Machine-learning estimates for materials that may not exist.

Ba2SmZnN3 (Cm) by ML-r²SCAN → ρ 6.23 g cm⁻³